Fm-3m SrO(100) on F-43m InSb(100) by ML-r2SCAN+rVV10 with HSE06 band edges => valence band offset E_v(SrO) − E_v(InSb) -2.71 eV